Machine-learning estimates, not calculations

Crystal; Symmetry; System; Functional; Migration barrier [eV]
SiC; F-43m; I migration by the interstitial mechanism, 3C, charge +3; ML-predicted r2SCAN; 3.04